Machine-learning estimates for known or invented materials (not first-principles results):

With ML-r2SCAN meta-GGA, we obtain for the (1 0 0) ZrPtSi surface (space group F-43m, #216) (from the bulk band edges) an E_vac − E_VBM of 4.84 eV.

Calculations on interstitial Sn diffusion in ZrSn (space group Pnma, #62) (path: the easiest) with ML-r2SCAN on a learned potential's paths yield a migration energy ΔEm of 0.46 eV.